Wherever a method is named below, the value is a machine-learned estimate of what it would give, not a calculation or measurement. Some random noise has been added.

Note on the nearest-neighbour pair of Al occupying one Ca site and the H_i defect in CaF2 (remark: all defects neutral): pair binding energy with surrogate HSE06 is about 1.1 eV.
What does surrogate HSE06 give for the pair binding energy of the nearest-neighbour pair of the Zn interstitial and the Ag_i defect in SnO2 (remark: all defects neutral)? about 0.5 eV.
Within the surrogate HSE06 approximation, the binding energy (neutral pair relative to its separate neutral parts, positive if bound) for Ru at a site normally held by Sn immediately neighbouring the Zr-on-Sn substitution in SnO takes the value 0.4 eV.
When one Sb atom in place of a host W atom adjacent to O at an interstitial site in bulk 2H-WSe2 is treated with surrogate HSE06, the neutral-pair binding energy is 0.3 eV.
Entry for a complex of an extra B atom between lattice sites and the Bi_O substitutional defect at nearest-neighbour separation in Al2O3 (C2/m): surrogate HSE06 neutral binding energy (referenced to the two isolated neutral defects, positive if pairing is favoured) = 2.9 eV.
System: a single Bi atom replacing O and the Li_Ce substitutional defect in adjacent positions in the CeO2 (Fm-3m) lattice; functional: surrogate HSE06; defect-pair binding energy (all species neutral, positive for attraction): 5.6 eV.
The table lists the surrogate HSE06 neutral-pair binding energy for Co at a site normally held by Sn and Na at an interstitial site in adjacent positions in the rutile SnO2 lattice as 3.4 eV.
Surrogate HSE06 puts the defect-pair binding energy (all species neutral, positive for attraction) for a complex of the Mo_i defect and a single Pt interstitial at nearest-neighbour separation in In2O3 at 2.0 eV.
For interstitial N next to Sc at a site normally held by Ga in In0.5Ga0.5As, with In and Ga in alternate (001) planes (the real alloy is mostly random), surrogate HSE06 gives the binding energy (neutral pair relative to its separate neutral parts, positive if bound) as 1.7 eV.
Surrogate HSE06 | substitutional Sb on the O site and Sr at a site normally held by Zn side by side in crystalline InGaZnO4, with Ga and Zn ordered in rows | binding energy (separated minus paired, all defects neutral) | -0.1 eV
In the surrogate HSE06 description of one N atom in an interstitial position with the Ni_Ti substitutional defect as its nearest neighbour in SrTiO3, the pair dissociation energy (energy needed to split the neutral pair into isolated neutral defects) is 1.4 eV.
The surrogate HSE06 binding energy (cost of moving the two defects far apart, all species neutral) for the nearest-neighbour pair of Re on the Ca sublattice and Sr occupying one Ca site in fluorite CaF2 is 1.23 eV.
The surrogate HSE06 result for the binding energy (neutral pair relative to its separate neutral parts, positive if bound) of Co substituting for Al directly beside a single Ca atom replacing Al in Al2O3 (R-3c) is 0.6 eV.
If surrogate HSE06 is used for interstitial W and Co at a site normally held by Si in adjacent positions in the zircon, ZrSiO4 lattice, the resulting binding energy (drop in energy from two distant neutral defects to one neutral pair) is 7.1 eV.
With the surrogate HSE06 functional, the defect binding energy (pair and separate parts all uncharged, positive means bound) for a pair of adjacent defects in monolayer MoTe2 comprising W on the Te sublattice and the Li adatom works out to 1.2 eV.
For the nearest-neighbour pair of interstitial Co and Cu substituting for Ti in TiO2 (P42/mnm), the surrogate HSE06 binding energy (separated minus paired, all defects neutral) is 3.7 eV.
At the surrogate HSE06 level, the neutral complex binding energy for substitutional As on the O site in the first coordination shell of one Zr atom in an interstitial position in hafnon, HfSiO4 is 5.63 eV.
